Approximate values: calculated results with some random noise added.

If you need the (2-/3-) charge transition level below the CBM for the B_Si–Hf_Si pair in beta-silicon nitride (remark: some electrons of B_Si–Hf_Si(-2) may be the host's own; some electrons of B_Si–Hf_Si(-3) may be the host's own), approximate HSE06 gives 0.1 eV.
Entry for the V_O–H_i pair in orthorhombic disilicon dinitride oxide (Si2N2O) (Cmc2_1, #36) (remark: v_O–H_i(+3) is lower with its parts further apart; the atom fills the vacancy): approximate HSE06 (3+/+) charge transition level above the VBM = -0.2 eV.
The short answer is that the approximate HSE06 + spin-orbit coupling segregation energy relative to the bulk for an amorphous Ti0.33(Si,Ge)0.67 contact on Si0.5Ge0.5 (sample 4) with the Ge atom at site 4 of layer 2 (coordinated to 1 Ti, 3 Ge and 1 Si) replaced by Sn is -0.10 eV.
For the In_Hf–Lu_Hf pair in m-hafnium oxide (remark: the host may rearrange around In_Hf–Lu_Hf(0)), the approximate HSE06 complex binding energy (neutral pair from neutral constituents, positive = bound) is about 0.80 eV.
The approximate HSE06 highest saddle-point energy for solute jumps for V_Mg-mediated Al_Mg diffusion in rock-salt magnesium oxide (charge state -1) is about 2.4 eV.
This section concerns Tl3Ta on amorphous SiO2 (remark: a learned potential made the glass), whose work of adhesion Wad for rigid separation in approximate r2SCAN is 0.06 J/m².
Evaluating the metastable (+/0) charge transition level above the VBM for the Mg_Ga–V_O pair in beta-gallium oxide (C2/m, #12) with approximate HSE06 gives about 3.28 eV.
The approximate r2SCAN data give the bulk-to-interface segregation energy ΔE_seg (In0.25Ga0.75As bulk reference) for the In0.25Ga0.75As/GaAs(001) heterostructure with an interfacial As atom replaced by P (1.56×10¹⁴ per cm²) as 0.01 eV.
The lowest total energy found for defects 4.57 Å apart minus that of the nearest pair in the +1 charge state obtained with approximate r2SCAN for the N_O–Sn_Zn pair in zincite (zinc oxide) is about 1.17 eV.
For the lowest total energy found for defects 4.56 Å apart minus that of the nearest pair in the -1 charge state for the Hf_Zr–Sc_Zr pair in monoclinic zirconia (P2_1/c, #14), the approximate r2SCAN value is about 0.01 eV.
The value we adopt for the approximate r2SCAN+rVV10 interfacial work of separation of hexagonal TaSi2(0001) grown on rhombohedral Sb(0001) is 1.4 J/m².
For the lithium interstitial defect at the interface formed by Si0.75Ge0.25 on the (001) face of silicon (1.69×10¹⁴ per cm²) (remark: the alloy is an ordered stand-in), the energy of an interstitial in Si0.75Ge0.25 away from the interface, relative to the main interface site expected from approximate r2SCAN is about 0.01 eV.
The entry for the Si_Ge–V_Ge pair in rutile germanium dioxide (remark: the host may rearrange around Si_Ge–v_Ge(0); Si_Ge–v_Ge can rearrange into a lower defect; v_Ge(0) can rearrange into a lower defect; the host may rearrange around v_Ge(0); v_Ge can rearrange into a lower defect) records the approximate HSE06 complex binding energy (neutral pair from neutral constituents, positive = bound) as -0.2 eV.
In this work, the ΔEm for migration in the (0 0 1) plane for V_Si-mediated P_Si diffusion in 4H-silicon carbide (charge state +1) (remark: The program warned of excitonic_instability at the lowest form or on the highest hop, so an electronic state may not be the lowest; At the highest saddle the closed shell isn't the lowest electronic state; If the spin changes on the way, to 2 unpaired electrons, the barrier in r2SCAN could be as low as 5.53 eV; If the spin changes on the way, to 2 unpaired electrons, the barrier in HSE06 could be as low as 6.24 eV) at the approximate HSE06 level is 7.19 eV.
Density functional theory with approximate r2SCAN puts the valence band offset of In0.25Ga0.75As with respect to GaAs for the In0.25Ga0.75As/GaAs(001) heterojunction at about 0.22 eV.
For reference, the approximate HSE06 metastable (2+/+) charge transition level below the CBM for the V_Si–O_i pair in β-silicon nitride (P6_3/m, #176) (remark: v_Si–O_i(+2) can rearrange into a lower defect; v_Si–O_i can rearrange into a lower defect) is about 4.10 eV.
